Q: What does ML-r2SCAN meta-GGA give for Li4MnPd7Rh (space group Pmma)?
A: The bulk elastic modulus is 115 GPa.

Task: estimate the ML-r2SCAN meta-GGA result for HoThCo4 intermetallic (space group I4/mmm, tetragonal).
Answer: ΔH_f -0.11 eV per atom